Estimated by a model fitted to DFT

I4/mmm In(101) on I-42d AgAlS2(103) was studied in estimated r2SCAN+rVV10 (remark: this method failed a lab check: work of separation), where its separation work equals 0.7 J m-2.

hcp Er(101̄0) on TaN(101̄0) [P6̄2m] was studied in estimated r2SCAN+rVV10, where its separation work equals 4.09 J m-2.

Within estimated r2SCAN+rVV10, tetragonal MoSi₂(001) on L-Mg₂NF(001) (remark: this method failed a lab check: work of separation) is found to have a separation work of 1.28 J m-2.

Within estimated r2SCAN+rVV10, Au(001) on LaInO3(010) (orthorhombic perovskite structure) (remark: this method failed a lab check: a work of adhesion's change between two substrates) is found to have an ideal work of separation (W_sep) of 1.64 J m-2.

Within estimated r2SCAN+rVV10, hexagonal Dy(101̄0) on tetragonal Pt₂Si(112) is found to have a separation work of 3.95 J m-2.

hexagonal Ho(101̄0) on monoclinic NbSb₂(201̄) was studied in estimated r2SCAN+rVV10, where its separation work equals 2.49 J m-2.

Within estimated r2SCAN+rVV10, tetragonal RbAlF₄(001) on NaCl-type NaI(100) is found to have a separation work of 0.14 J m-2.

cubic Laves phase MgCu₂(110) on cubic Mo₃Ge(110) was studied in estimated r2SCAN+rVV10, where its separation work equals 4.76 J m-2.